MnNbTe5 (P21/m)
functional: ML-r2SCAN+rVV10
elastic tensor component C$_{13}$: 17 GPa

InNaCl$_{4}$ (#88)
functional: ML-r2SCAN+rVV10
elastic tensor component C$_{13}$: 16 GPa

Co$_{2}$IrAl$_{3}$ (#123)
functional: ML-r2SCAN
elastic tensor component C$_{13}$: 132 GPa

Cr$_{5}$GaCu$_{2}$NiTe$_{8}$S$_{4}$ (#8)
functional: ML-r2SCAN
elastic tensor component C$_{13}$: 36 GPa